Surrogate-model predictions

Formula, Space group, System, Method, Result
GeO2, P42/mnm, "migration of interstitial Co, rutile, charge +2", surrogate r2SCAN, migration energy 0.51 eV
CdTe, -, "Ca_Cd + V_Cd complex carrying total charge -2, zinc-blende", ML-r2SCAN, diffusion barrier 1.3 eV
4H-SiC, -, Mo_Si-V_Si pair with charge -2, ML-predicted r2SCAN, hopping barrier for long-range diffusion 3.87 eV
Al2O3, R-3c, "cobalt migration by the interstitial mechanism, corundum, charge +2", ML-estimated r2SCAN, rate-limiting migration barrier 3.14 eV